Crystal	Space group	Case	Functional	Remark	Result
Fe<sub>4</sub>CuPd<sub>3</sub>	I4/mmm, no. 139	-	ML-r²SCAN	-	shear modulus 63 GPa
Ba(110)/olivine-type BeAl<sub>2</sub>O<sub>4</sub>(101) interface	-	-	ML-r2SCAN+rVV10 with HSE06 band edges	-	n-SBH 3.29 eV
amorphous Y<sub>0.47</sub>Si<sub>0.4</sub>Al<sub>0.13</sub>O<sub>1.37</sub>N<sub>0.22</sub>	-	-	an ML model of a learned potential	-	mass density (ρ) 3.98 g/cm3
GaNbO<sub>4</sub>	C2/m, no. 12	Fe<sub>Nb</sub>	ML-HSE06	further charges may be stable	acceptor ionization energy (-/0) 1.61 eV
I4/mcm Ta5Ge3(110) on R-3 SbI3(0001)	-	-	ML-r2SCAN+rVV10	this method failed a lab check	work of separation 1.57 J/m^2
Rb<sub>3</sub>WO<sub>3</sub>F<sub>3</sub>	R3, no. 146	W<sub>O</sub>	ML-r2SCAN with HSE06 band edges	further charges may be stable	charge-state transition level (0/+) referenced to the VBM 4.21 eV
ZnS	R3m	interstitial Zn, in the growth that favours it most	ML-r2SCAN with HSE06 band edges	further charges may be stable	formation energy with the Fermi level at midgap 2.25 eV
Mg<sub>3</sub>Al<sub>4</sub>O<sub>9</sub>	P-1, no. 2	v<sub>O</sub>	ML-r2SCAN with HSE06 band edges	further charges may be stable	charge-state transition level (0/+) referenced to the VBM 3.99 eV
MgZrTe<sub>3</sub>	P6<sub>3</sub>/mmc, no. 194	-	ML-r2SCAN+rVV10	-	free-carrier plasma frequency 1.26 eV
monolayer MoSSe (S side down) on Pb(100)	-	-	ML-r2SCAN+rVV10 with HSE06 band edges	this method failed a lab check	n-SBH 0.27 eV
CsTl<sub>2</sub>AlF<sub>6</sub>	Fm-3m, no. 225	-	ML-HSE06	-	estimated electronic band gap 5.78 eV
Cu<sub>5</sub>Zn<sub>7</sub>	C2/m, no. 12	-	ML-r²SCAN	-	room-temperature resistivity 5.2 uOhm cm
La2CrO6	P-1	neutral O vacancy, O-rich	ML-r²SCAN	-	defect formation enthalpy ΔH<sub>f</sub> 2.37 eV
KHfF5	Pbcm	-	ML-HSE06	-	estimated electronic band gap 9.22 eV
α-Pt<sub>2</sub>Si(100) covered by hexagonal Ta<sub>2</sub>AlC(0001)	-	-	ML-r2SCAN+rVV10	this method failed a lab check	work of separation 4.73 J/m^2
Sr<sub>23</sub>BeHf<sub>4</sub>O<sub>32</sub>	Cmmm, no. 65	neutral v<sub>Sr</sub>, Sr-rich	ML-r²SCAN	-	defect formation enthalpy ΔH<sub>f</sub> 7.14 eV
amorphous SiO<sub>2</sub>–HfO<sub>2</sub> dielectric stack incorporating a layer of Gd–U–O with cation fractions of 50% Gd and 50% U	-	-	ML-r²SCAN	a learned potential made the glass; this method failed a lab check; the HfO2 is largely crystalline	shift in threshold voltage -0.226 V
Ba<sub>4</sub>V<sub>2</sub>O<sub>9</sub>	P4<sub>1</sub>, no. 76	-	ML-r²SCAN	-	direction-averaged coefficient of linear thermal expansion (CLTE) at room temperature 14.1 ×10⁻⁶ K⁻¹
Ni<sub>5</sub>AlAs	P4/mmm, no. 123	-	ML-r²SCAN	-	estimated electronic band gap 0.00 eV
amorphous Hf52N48 oxynitride with 68% N	-	-	ML-r2SCAN with HSE06's shift	a learned potential made the glass; this method failed a lab check	estimated E<sub>Tauc</sub> 3.35 eV
Au<sub>2</sub>AgGa	P6<sub>3</sub>/mmc, no. 194	-	ML-r²SCAN	-	estimated electronic band gap 0.00 eV
MgPdInGa	Pnma, no. 62	-	ML-r²SCAN	-	shear modulus 28.9 GPa
Ni<sub>3</sub>Zn<sub>4</sub>	R-3m, no. 166	(01-15) face	ML-r²SCAN	-	meta-GGA (r2SCAN) adsorption energy for *H -0.60 eV
Ba<sub>2</sub>MgAl<sub>2</sub>As<sub>4</sub>	C2/m, no. 12	Au<sub>Ba</sub>, in the growth that favours it most	ML-r2SCAN+rVV10 with HSE06 band edges	further charges may be stable	formation energy with the Fermi level at midgap 1.45 eV
MgPtAl	P6<sub>3</sub>/mmc, no. 194	-	ML-r²SCAN	-	room-temperature resistivity 8.4 uOhm cm
WCrRhY	Pmmm, no. 47	-	ML-r²SCAN	-	free-carrier plasma frequency 3.82 eV
NaHoTe<sub>2</sub>	R-3m, no. 166	(10-11) face, from the bulk band edges	ML-HSE06	4f levels left out	ionization potential 5.01 eV
Sc5Sn2	C2/c	-	ML-r²SCAN	-	compression modulus 69 GPa
TaAuAl<sub>2</sub>	P4/mmm, no. 123	-	ML-r²SCAN	-	compression modulus 163 GPa
Cs2CdSnTe4	I-42m	(110) surface	ML-r2SCAN+rVV10	-	E<sub>surf</sub> 0.28 J/m^2
LaSc2N3	P-3m1	Zn on Sc's site	ML-r2SCAN with HSE06 band edges	further charges may be stable	acceptor ionization energy (-/0) 0.02 eV
TiSi–AlGaAs<sub>2</sub>(110) interface	-	-	ML-r²SCAN	-	interfacial energy γ 1.04 J/m^2